- monoclinic Ba2CuAsO(10-1) surface in P2_1/m, from the bulk band edges: ML-DFT (r2SCAN) IP 2.5 eV
- Co2TeO6 in P-31m, (10-12) surface, from the bulk band edges: ML-hybrid DFT (HSE06) IP 8.6 eV
- LaAgTeO in R-3m, (10-14) surface, from the bulk band edges: ML-hybrid DFT (HSE06) IP 4.7 eV
- triclinic BaCaGaI7(101) surface in P-1, from the bulk band edges: ML-DFT (r2SCAN) IP 6.6 eV